Estimates for ideal, clean interfaces

formula  theory  W_sep [J/m²]
Pnma GeSe(100) on R-3m Sr2NI(10-11)  ML-estimated r²SCAN+rVV10  0.33
TaN(11-20) (P-6m2) covered by trigonal V₆C₅(0001)  ML-estimated r²SCAN+rVV10  4.42